Values estimated by a neural network for known or invented materials (not calculations).

According to ML-r2SCAN with HSE06 band edges, a NbSn2 contact on Ge(110) (remark: this method failed a lab check) has an n-type barrier height of 0.61 eV.